A fitted model's guesses for materials that may not exist (not simulated directly)

Task: estimate the ML-DFT (r2SCAN) result for RaZr(PO4)2 (space group C2/c).
Answer: compression modulus 60 GPa